C15H10FNOS2 (space group P-1)
functional: ML-HSE06
estimated minimum vertical gap between the valence and conduction bands: 2.82 eV

K3C6O2N8H (space group C2/c)
functional: ML-HSE06
estimated minimum vertical gap between the valence and conduction bands: 4.44 eV